zinc indium selenide [P-1, triclinic] was studied in ML-r2SCAN+rVV10, where its density ρ equals 5.4 g cm⁻³.

Ge3 Sn1 [P2/m, monoclinic] was studied in ML-r2SCAN, where its density ρ equals 5.4 g cm⁻³.

Within ML-r2SCAN, HfAs [Cmcm] is found to have a density ρ of 11 g cm⁻³.

Al16 Hg1 O32 Sn7 [Pm, monoclinic] was studied in ML-r2SCAN, where its density ρ equals 4.2 g cm⁻³.

Within ML-r2SCAN, Fe6 Pt11 Si3 Y3 [R-3m, rhombohedral] is found to have a density ρ of 13 g cm⁻³.

Within ML-r2SCAN, Co1 Np1 Pu1 Rh2 Th1 [Cmcm, orthorhombic] is found to have a density ρ of 13 g cm⁻³.

Within ML-r2SCAN+rVV10, Ag3 Au2 Na5 S15 Sn5 [P2₁/m, monoclinic] is found to have a density ρ of 4.6 g cm⁻³.

Within ML-r2SCAN, Al1 Ge1 Ni1 [F-43m, cubic] is found to have a density ρ of 6.0 g cm⁻³.

Within ML-r2SCAN, Au10 Ga2 Ni6 Sn1 Y4 [P4/nmm, tetragonal] is found to have a density ρ of 12 g cm⁻³.

Within ML-r2SCAN+rVV10, Tl2ZrSnTe4 [P2/m] is found to have a density ρ of 7.2 g cm⁻³.

Within ML-r2SCAN, Ca1 K4 O3 [R-3m, rhombohedral] is found to have a density ρ of 2.5 g cm⁻³.

Co2PtGa2 [P-3m1] was studied in ML-r2SCAN, where its density ρ equals 11 g cm⁻³.

Within ML-r2SCAN+rVV10, Hf1 N1 O1 Sb1 Se2 [P2₁, monoclinic] is found to have a density ρ of 7.0 g cm⁻³.

SrRuSn [P4/nmm] was studied in ML-r2SCAN, where its density ρ equals 6.5 g cm⁻³.

Cr3 In3 Mo2 O25 Pt6 [P-1, triclinic] was studied in ML-r2SCAN, where its density ρ equals 8.7 g cm⁻³.

Br4 F2 K2 Tc1 [C2/m, monoclinic] was studied in ML-r2SCAN+rVV10, where its density ρ equals 3.8 g cm⁻³.